Surrogate-model predictions

4H-CSi in No. 186, barium-on-carbon substitution next to a nitrogen-on-silicon substitution | ML-HSE06 | Eb for neutral pair from neutral constituents (isolated defects minus complex): 3.55 eV
Si, substitutional phosphorus atom next to interstitial silicon | ML-estimated HSE06 | Eb for (P_{Si}-Si_{i})⁰ from P_{Si}¹⁺ + Si_{i}¹⁻ (isolated defects minus complex): 1.2 eV